Machine-learning estimates, not calculations

[estimated HSE06] wurtzite AlN [P63mc], S_N-Te_N complex (remark: shallow levels aren't counted): energy of the +2/+1 transition above the valence band top = 4.73 eV
[ML-estimated HSE06] beta-Ga2O3, Ga-on-O substitution and Al at a site normally held by Ga side by side (remark: shallow levels aren't counted): thermodynamic 0/-1 level above the valence band = 3.37 eV
[ML-estimated HSE06] 4H-SiC, K_i-Li_i pair: fixed-charge binding energy (q = +2) = -0.14 eV
[ML-estimated HSE06] monoclinic HfO2 [P21/c], Te substituting for O paired with an extra, interstitial Be atom (remark: shallow levels aren't counted): distance of the +4/+2 level below the conduction band = 4.14 eV
[surrogate HSE06] α-quartz GeO2, Li atom occupying a Ge site paired with Mg at a Ge site: charge-conserving binding energy for Li_Ge(0) + Mg_Ge(0) → Li_Ge–Mg_Ge(0) = 2.77 eV
[ML-HSE06] α-quartz SiO2 [P3221], 1NN complex of O at an interstitial site with the Y-on-Si substitution (remark: shallow levels aren't counted): ε(0/-1) referenced to the valence band edge = 2.98 eV
[ML-HSE06] SiGe, ordered as zinc blende (the real alloy is random), nearest-neighbor pair of C in place of one Si atom and Ag in place of one Si atom: binding energy associated with Ag_Si(0) + C_Si(0) → Ag_Si–C_Si(0) = 0.34 eV
[ML-predicted HSE06] bixbyite In2O3 [Ia-3], interstitial Cr next to interstitial Ni: binding energy (positive if they attract) (Cr_i(+1) + Ni_i(0) → Cr_i–Ni_i(+1)) = 0.42 eV
[surrogate HSE06] α-GaN, Y on Ga's site next to interstitial Cu: binding energy for all-neutral constituents = 0.28 eV
[estimated HSE06] BN [F-43m], C substituting for B with a single Br atom replacing N as its nearest neighbour (remark: shallow levels aren't counted): energy of the +1/-1 transition below the conduction band bottom = 0.55 eV
[estimated HSE06] diamond cubic Si [Fd-3m], P at a site normally held by Si and one C atom in place of a host Si atom side by side: energy gain upon C_Si(0) + P_Si(+1) → C_Si–P_Si(+1) = -0.57 eV
[surrogate HSE06] Ge, Si interstitial carrying total charge 0, diamond-cubic: migration barrier = 0.71 eV